Q: What does ML-r²SCAN give for TiAuZn2 (space group Cmcm, no. 63)?
A: The reflectance at a wavelength of 633 nm is 54.3 %.

Task: estimate the ML-r²SCAN result for Mg2CuGa (space group Cm).
Answer: reflectance at a wavelength of 633 nm 69.5 %

Q: What does ML-r²SCAN give for UPtSc (space group F-43m, no. 216)?
A: The reflectance at a wavelength of 633 nm is 56.1 %.

Q: What does ML-r2SCAN+rVV10 give for Ba3Pd2Fe3 (space group Cmcm, no. 63)?
A: The reflectance at a wavelength of 633 nm is 47.6 %.